# Predictions of a model fitted to DFT for real and hypothetical materials (not calculations)

crystal  space group  theory  remark  result
largely disordered La/amorphous ZrO2 gate stack, interfacial oxygen 2 nm⁻²  -  ML-DFT (r2SCAN)  a learned potential made the glass  unrelaxed interfacial separation energy per unit area 4.53 J/m²
Ga2SiO5  #12  ML-r2SCAN+U  -  bulk modulus K 151 GPa
Ba4MoO6  C2/c  ML-r2SCAN+U  -  electron band mass 2.9 m_0
MgCs7Te5F23  #2  ML-r2SCAN and r2SCAN+rVV10  -  total (electronic + ionic) dielectric constant 6.6
ZrRh3 on Si(110)  -  ML-r2SCAN with HSE06 band edges  this method failed a lab check  electron barrier height 0.59 eV
In0.375Al0.375Ga0.25As/Al0.3125Ga0.6875As interface (substrate: AlAs0.9375P0.0625(001))  -  ML-HSE06 + spin-orbit coupling  this method failed a lab check  VBO (first layer relative to the second layer) 0.11 eV
Ru(0001)/Nb2C(0001) (anti-CdI2 type) stack  -  ML-r2SCAN+rVV10  this method failed a lab check  W_sep 5.88 J/m²
NiMn3(110) slab  #25  ML-DFT (r2SCAN)  -  E_surf 1.83 J/m²